A machine-learned model estimated all of the following values to approximate the stated functional; they are not calculations or measurements. Some random noise has been added.

For substitutional Sb on the Si site at the Si(001) face beneath a layer of ZrMo2 (relaxed from COD 1522745) (remark: an idealized interface), the solute segregation energy (energy with the dopant at its preferred interface site less that with it in the semiconductor) at the ML-r2SCAN level of theory is -1.5 eV.
With the ML-HSE06 functional, the binding energy (neutral pair relative to its separate neutral parts, positive if bound) for N substituting for O in the first coordination shell of one S atom in place of a host O atom in MgO (Fm-3m) works out to about 0.1 eV.
Within ML-r2SCAN, the interfacial segregation energy for As on a host lattice site located at the Si(001)/ScB2 boundary (remark: an idealized interface) comes to -1.4 eV.
The association energy (energy released on pairing, with all species neutral) obtained with ML-HSE06 for a pair of adjacent defects in zinc-blende ZnSe comprising interstitial Cu and one Hf atom in an interstitial position is 0.4 eV.
As for Ge on the Si sublattice at the HfRh3 (relaxed from COD 1537856)/Si(111) interface (remark: an idealized interface), the segregation energy (dopant energy at the best interface site minus that inside the semiconductor) with ML-r2SCAN comes out at about 0.0 eV.
In this work, the total binding energy (neutral cluster relative to all its separate neutral parts, positive if bound) for a vacancy whose nearest neighbours include two Mg and two C in germanium at the ML-HSE06 level is 1.9 eV.
The entry for one Co atom in an interstitial position added to a vacant site bordered by four Zn in substitutional positions in silicon records the ML-HSE06 trapping energy (energy released when the neutral cluster binds one more neutral interstitial) as 1.6 eV.
The ML-HSE06 interstitial-to-cluster binding energy for the defect in Si made by adding interstitial Cr to a vacancy with two Al on neighbouring lattice sites (remark: all defects neutral) is 2.6 eV.
If ML-HSE06 is used for a defect pair in zinc-blende CdTe with one Ta atom in an interstitial position next to Si substituting for Te, the resulting defect binding energy (pair and separate parts all uncharged, positive means bound) is 3.2 eV.
Q: What is the ML-HSE06 binding energy (neutral pair relative to its separate neutral parts, positive if bound) for a vacancy on the Ca sublattice and Al substituting for Ca on neighbouring sites in fluorite CaF2? A: 6.16 eV.
Estimated pairing energy (isolated neutral defects minus neutral pair, positive if bound) for a single Ti interstitial with an extra Sc atom between lattice sites as its nearest neighbour in Cu2O (ML-HSE06): about 2.0 eV.
Modelling the nearest-neighbour pair of Sb occupying one Cd site and the S_Te substitutional defect in zinc-blende CdTe with ML-HSE06, one finds that the pair binding strength (energy by which the neutral pair lies below its separate neutral constituents) is 0.3 eV.
For rhenium diboride-type ReB2(11-20) covered first with 8.0 atoms/nm² of Si and then with Ag(111) (remark: not checked against measurements), we find the ML-r2SCAN relaxed work of separation to be about 1.1 J/m2.
